# Neural-network predictions for possibly hypothetical materials (not calculations)

[ML-r2SCAN meta-GGA] Rb8Lu7ScO16 (C2/m): estimated E_gap = 3.73 eV
[ML-HSE06 hybrid DFT] FeSc2TiO5N (Cmc21, #36): optical permittivity ε_opt = 5.06
[ML-r2SCAN meta-GGA] LiPr(SO4)2 (P21/c), (001) surface (remark: 4f levels left out): ionization energy = 8.11 eV
[ML-r2SCAN meta-GGA] niobium monoxide deposited on silicon(110), with Se segregation: areal energy density of the interface = -0.37 J/m2
[ML-r2SCAN and r2SCAN+rVV10] Cs3Ho2Cl9 (R-3c, #167): optical permittivity ε_opt = 2.81
[ML-r2SCAN with hybrid band edges] 4H-SiC channel with an a-Zn0.6Dy0.4O0.87N0.22 dielectric (remark: a learned potential made the glass; this method failed a lab check; 4f levels left out): conduction band offset ΔE_c (positive if lower in 4H-SiC) = -1.16 eV
[ML-r2SCAN+U+rVV10] Ni7SnO16 (P-3m1): formation energy per atom = -0.77 eV atom⁻¹
[ML-r2SCAN meta-GGA] titanium-boron-selenium glass (39 at.% Ti, 41 at.% B and 20 at.% Se) (remark: a learned potential made the glass): static relative permittivity ε_r = 16.8
[ML-r2SCAN+rVV10 with HSE06 band edges] titanium nitride (001) on top of orthorhombic perovskite-type calcium titanate (001): Schottky barrier Φ_n = 0.07 eV
[ML-HSE06 with spin–orbit coupling] InAs/AlP on Al0.5Ga0.5As0.25Sb0.75(001) (remark: this method failed a lab check): conduction band offset ΔE_c (positive if lower in InAs) = 0.46 eV
[ML-r2SCAN with HSE06 band edges] CaAlCrO4 (P-1, #2), O(i) center (remark: further charges may be stable): (-/0) thermodynamic transition level above the valence band edge = 2.37 eV
[ML-r2SCAN meta-GGA] silver (Ag) (I4/mmm, #139), Ga at infinite dilution: heat of solution with respect to the pure elemental solute = -0.02 eV
[ML-HSE06 hybrid DFT] lanthanum niobate (LaNbO4) (C2/c, #15), F(O) center (remark: further charges may be stable): (0/+) thermodynamic transition level above the valence band edge = 4.21 eV
[ML-r2SCAN with HSE06 band edges] Y3Ge5 deposited on aluminum nitride (10-10) (remark: this method failed a lab check): Schottky barrier Φ_n = 2.42 eV
[ML-r2SCAN, quasi-harmonic to first order] Sr3La3Nb2O7F11 (Pmm2, #25): mean linear thermal expansion coefficient at room temperature from r2SCAN = 15.6 10⁻⁶/K
[ML-r2SCAN+rVV10] AlSbTe3 (R3m): estimated E_gap = 0.63 eV
[ML-r2SCAN+rVV10 with HSE06 band edges] thorium dioxide (111) on top of sodium lutetium sulfide (10-14), lattice match 2: valence band offset ΔE_v (positive if lower in NaLuS2) = -1.83 eV
[ML-r2SCAN meta-GGA] interface between ReAg and a-Al2O3 (remark: a learned potential made the glass; this method failed a lab check): effective work function = 4.07 eV
[an ML model of a learned potential] Al33.8Mg5.3Si1.6O59.3 glass: ρ_mass = 2.88 g/cm³
[ML-r2SCAN meta-GGA] Hf3Mn on amorphous HfSiO4 (remark: a learned potential made the glass; this method failed a lab check): effective work function = 3.91 eV
[ML-r2SCAN meta-GGA] iron-cobalt-lead-silicon glass (39 at.% Fe, 13 at.% Co, 13 at.% Pb and 35 at.% Si) (remark: a learned potential made the glass): mass density ρ_m = 7.33 g/cm³
[ML-r2SCAN with HSE06 band edges] NF3 (P63mc), F vacancy, in the growth that favours it most (remark: further charges may be stable): formation energy (E_F = E_g/2) = 1.69 eV
[ML-r2SCAN meta-GGA] Li6ThSi4Ge2 (I4mm, #107): estimated E_gap = 0.00 eV
[ML-r2SCAN meta-GGA] S in the Ta matrix (T = 600 K): free energy of grain boundary segregation = -2.33 eV
[ML-r2SCAN meta-GGA] Mg6Sc4Sb5Ir5 (C2): estimated E_gap = 0.12 eV
[ML-r2SCAN+rVV10 with HSE06 band edges] gallium phosphide (110) with a lanthanum antimonide (100) overlayer (remark: this method failed a lab check): Schottky barrier Φ_n = 1.17 eV
[ML-r2SCAN+rVV10] Pb3Hf2O9F2 (C2/c, #15): formation energy per atom = -2.29 eV atom⁻¹
[ML-HSE06 with spin–orbit coupling] GaAs0.1875Sb0.8125/In0.25Ga0.75As0.3125Sb0.6875 interface, (110) orientation, at the in-plane lattice constant of InP0.5625Sb0.4375 (remark: this method failed a lab check): valence band offset ΔE_v (positive if lower in In0.25Ga0.75As0.3125Sb0.6875) = 0.07 eV
[ML-HSE06 on a learned potential's paths] KC6O3IH2Cl2 (C2/m), K migration by the vacancy mechanism, charge: 1, path: the easiest: migration energy = 0.54 eV
[ML-HSE06 hybrid DFT] K2YPuTe4 (P2/m): estimated E_gap = 1.68 eV
[ML-r2SCAN meta-GGA] HgAu8(301) (I4/mmm, #139): work function φ = 5.05 eV
[ML-HSE06 with spin–orbit coupling] In0.6875Ga0.3125As0.5625P0.4375/AlAs0.625P0.25Sb0.125 on GaAs(001) (remark: this method failed a lab check): conduction band offset ΔE_c (positive if lower in In0.6875Ga0.3125As0.5625P0.4375) = 0.32 eV